Calculated results with some random noise added

approximate HSE06 gives Si replacing an In atom next to Zn replacing an In atom in cubic In2O3 (remark: the host may rearrange around Si_In–Zn_In(+2); the host may rearrange around Zn_In(+1)) a defect-pair binding energy for Si_In(+1) + Zn_In(+1) → Si_In–Zn_In(+2) of 0.39 eV. approximate HSE06 gives the F-on-O substitution paired with the Al vacancy at nearest-neighbour distance in α-Al2O3 (remark: the host may rearrange around F_O–v_Al(+2); the host may rearrange around v_Al(+1); v_Al can rearrange into a lower defect) an energy released by the reaction F_O(+1) + v_Al(+1) → F_O–v_Al(+2) of 1.04 eV.